Values estimated by a neural network (not simulated directly):

Task: estimate the ML-PBEsol result for Er<sub>9</sub>Ta<sub>4</sub>In<sub>3</sub>As<sub>3</sub>N<sub>6</sub> in No. 221.
Answer: shear elastic modulus 77 GPa

Q: What does ML-r²SCAN give for the Zr<sub>4</sub>Rh (001) surface in No. 87?
A: The γ<sub>surf</sub> is 1.62 J/m².

Q: What does ML-r²SCAN give for the Ba<sub>3</sub>Tm<sub>6</sub>SiO<sub>14</sub> (111) surface in No. 15 (remark: 4f levels left out)?
A: The ionization potential is 4.66 eV.

Task: estimate the ML-r²SCAN result for the BaAuZn (017) surface in No. 71.
Answer: workfunction 2.68 eV

Q: What does ML-HSE06 give for a Cl vacancy (VCl) in Ca<sub>3</sub>Mn<sub>2</sub>Cl<sub>9</sub> in No. 2 (remark: further charges may be stable)?
A: The charge-state transition level (0/+1) referenced to the VBM is 3.41 eV.

Task: estimate the ML-r²SCAN+rVV10 with HSE06 band edges result for Cr(110) bonded to HfGeO<sub>4</sub>(001) (scheelite structure).
Answer: n-SBH 1.86 eV

Task: estimate the ML-r²SCAN+rVV10 result for Tb<sub>4</sub>Zr<sub>2</sub>In<sub>2</sub>SnS<sub>15</sub> in No. 61 (remark: without LO-TO splitting).
Answer: highest Γ-point phonon frequency 391 1/cm

Q: What does ML-r²SCAN give for a pair of Pd_Ir and Ir_Pd antisite defects in Y<sub>2</sub>Ir<sub>3</sub>Pd<sub>5</sub> in No. 72 (charge: 0)?
A: The E<sub>f</sub> (close antisite pair) is -0.11 eV.

Task: estimate the ML-r²SCAN with HSE06 band edges result for a Sb interstitial (Sb<sub>i</sub>) in K<sub>4</sub>Ba<sub>8</sub>SbAs<sub>3</sub>O<sub>4</sub> in No. 1 (remark: further charges may be stable).
Answer: charge-state transition level (0/+1) referenced to the VBM 0.51 eV

Q: What does ML-r²SCAN+rVV10 give for amorphous B<sub>60</sub>H<sub>40</sub> (2.005 g/cm3) (remark: a learned potential made the glass)?
A: The formation energy per atom is 0.12 eV per atom.

Task: estimate the ML-r²SCAN with HSE06 band edges result for the Ga<sub>2</sub>AsP(001)/MoN interface (remark: this method failed a lab check).
Answer: n-SBH 1.08 eV

Q: What does ML-r²SCAN give for a neutral Li vacancy (VLi) in Cd<sub>2</sub>LiFeO<sub>3</sub>S in No. 129 (Li-rich chemical potentials)?
A: The formation enthalpy is 3.60 eV.

Task: estimate the ML-r²SCAN result for ScGa2 on SiGe(110).
Answer: γ<sub>int</sub> 0.59 J/m²

Task: estimate the ML-r²SCAN+rVV10 with HSE06 band edges result for the cubic SrSe(100)/cubic ZnTe(100) heterointerface.
Answer: hole barrier from the film into the substrate -1.17 eV

Task: estimate the ML-r²SCAN result for the Cd<sub>2</sub>SeTe(110)/ScGa<sub>2</sub> interface.
Answer: γ<sub>int</sub> 0.22 J/m²

Task: estimate the ML-r²SCAN+rVV10 result for amorphous 27.4Ta<sub>2</sub>O<sub>5</sub>-51TiO<sub>2</sub>-21.7HfO<sub>2</sub> (mol%) (remark: a learned potential made the glass).
Answer: E-modulus 108 GPa

Q: What does ML-r²SCAN+rVV10 give for face-centered cubic Rh(110) deposited on CaHfO<sub>3</sub>(010) [Pnma] (remark: this method failed a lab check)?
A: The W<sub>sep</sub> is 1.97 J/m².

Q: What does ML-r²SCAN give for Cs<sub>2</sub>NiO<sub>3</sub> in No. 57?
A: The m<sub>h</sub>* is 12.8 m_e.

Q: What does ML-r²SCAN+rVV10 give for Zn(0001) bonded to Li<sub>2</sub>CO<sub>3</sub>(001) (zabuyelite structure) (remark: this method failed a lab check)?
A: The W<sub>sep</sub> is 0.34 J/m².

Q: What does ML-r²SCAN+rVV10 give for Cr2Te3S in Pmm2?
A: The predicted energy gap is 0.00 eV.

Q: What does ML-DD-RSH-CAM give for W on the Hf site (WHf) in hafnium tungstate in No. 163 (remark: further charges may be stable)?
A: The acceptor ionization energy (−1/0) is 5.33 eV.

Q: What does ML-r²SCAN give for Ce<sub>5</sub>Si<sub>3</sub> in No. 193?
A: The predicted energy gap is 0.00 eV.

Q: What does ML-r²SCAN+U and HSE06 give for CoCl2·2H2O in C2/m?
A: The static dielectric constant κ is 6.40.

Q: What does ML-r²SCAN give for amorphous Si42Te31Ge27 oxide (remark: a learned potential made the glass)?
A: The static relative permittivity is 7.9.